Surrogate-model predictions

Within ML-HSE06, a W_Hf substitution beside a Na_Hf substitution in monoclinic HfO2 [P21/c] is found to have a charge-conserving binding energy for Na_Hf(-3) + W_Hf(+1) → Na_Hf–W_Hf(-2) of 0.98 eV.
Within ML-predicted HSE06, Ca on Ge's site next to P on Ge's site in α-quartz GeO2 [P3121] is found to have an energy lowering upon pairing, Ca_Ge(-2) + P_Ge(+1) → Ca_Ge–P_Ge(-1) of 1.98 eV.